Machine-learning estimates for real and hypothetical materials (not first-principles results).

amorphous Te66Ge15Si10Se9 | ML-r²SCAN+D3 (remark: a learned potential made the glass) | estimated gap without tail states 1.1 eV
amorphous S44As21Ge15Se11Sb9 | an ML model of a learned potential | ρ_mass 3.5 g/cm^3
K3Nb2O9Ta (space group P-1, #2), temperature: 300 | ML-r2SCAN meta-GGA | κL (avg., isotopically pure, 300 K, r2SCAN-BTE) 1.8 W/(m K)
In4S4Sr (space group P4/nbm, #125), (212) surface plane | ML-r2SCAN meta-GGA | surface energy σ 0.3 J m⁻²
Cu2GeS3(010) on top of LaCuOSe(102) | ML-r²SCAN+rVV10 with HSE06 band edges | VBO (Cu2GeS3 relative to LaCuOSe) 0.0 eV
BiPd4Sb3Sr2 (space group P-4m2, #115), (001) surface plane | ML-r2SCAN meta-GGA | surface energy σ 0.8 J m⁻²
CeOBr2 (space group P63/mmc), (0001) surface | ML-r²SCAN+rVV10 | ionization energy 7.4 eV
O2Sb3 (space group R-3c, #167) | ML-r2SCAN meta-GGA | resistivity ρ at 300 K 81 uOhm cm